Estimated by a model fitted to DFT

monoclinic HfO2 [P21/c], 1NN complex of Te occupying one O site with the Ca-on-Hf substitution by estimated HSE06 -> binding energy (positive if they attract) (Ca_Hf(0) + Te_O(+4) → Ca_Hf–Te_O(+4)) 3.38 eV
4H-SiC, Al on C's site next to F on C's site by estimated HSE06 -> reaction energy gain for Al_C(-1) + F_C(+1) → Al_C–F_C(0) 1.74 eV
monoclinic ZrO2, nearest-neighbor pair of an extra, interstitial O atom and F replacing an O atom by estimated HSE06 (remark: shallow levels aren't counted) -> transition level for +1/-1 relative to the VBM 1.95 eV
silicon, Ag on Si's site next to Ge on Si's site by ML-predicted HSE06 -> binding energy (positive if they attract) (Ag_Si(+1) + Ge_Si(0) → Ag_Si–Ge_Si(+1)) 0.14 eV
ZnO [P63mc], Pd atom at an interstitial site in the +2 charge state, wurtzite by estimated r2SCAN -> migration barrier 1.12 eV
θ-Al2O3 [C2/m], Li_Al-S_O complex by ML-estimated HSE06 -> binding energy (positive if they attract) (Li_Al(-2) + S_O(0) → Li_Al–S_O(-2)) 0.47 eV
zinc-blende GaP, substitutional Zn on the Ga site and the Cl-on-P substitution side by side by ML-predicted HSE06 -> binding energy, neutral complex from neutral partners 2.4 eV
h-BN, N on B's site next to Si on B's site by estimated HSE06 -> binding energy (positive if they attract) (N_B(0) + Si_B(-1) → N_B–Si_B(-1)) 1.35 eV
wurtzite GaN, Li interstitial and interstitial Ga on neighbouring sites by ML-estimated HSE06 -> binding energy of the +4 complex -1.02 eV
fluorite CaF2, phosphorus atom occupying a fluorine site paired with a vacant fluorine site by surrogate HSE06 -> binding energy (positive if they attract) (P_F(0) + v_F(+1) → P_F–v_F(+1)) 1 eV
SiO2 [P3221], H_i carrying total charge +1, α-quartz by ML-predicted HSE06 -> migration enthalpy 0.6 eV
ZnTe [F-43m], interstitial niobium diffusion, zinc-blende, charge 0 by surrogate HSE06 -> migration barrier 1 eV
zinc-blende ZnSe, complex of a single Te atom replacing Se and the Re_Zn substitutional defect at nearest-neighbour separation by surrogate HSE06 (remark: shallow levels aren't counted) -> transition level below conduction band (+2/+1) 2.04 eV
Ga2O3 [C2/m], +1 state of interstitially diffusing Al, β-phase by surrogate HSE06 -> diffusion barrier 1.33 eV
C [Fd-3m], mobile interstitial Si in the +4 charge state, diamond-cubic by ML-r2SCAN -> hopping barrier for long-range diffusion 2.76 eV
GaAs [F-43m], Br on the As site paired with a As vacancy [-1], zinc-blende by surrogate r2SCAN -> migration enthalpy 2.79 eV